These calculated values have been blurred a little, so none is exact

wurtzite GaN, single Sc atom replacing Ga next to Si on the Ga sublattice by approximate HSE06 -> binding energy of the complex formed via Sc_Ga(0) + Si_Ga(+1) → Sc_Ga–Si_Ga(+1) 0.23 eV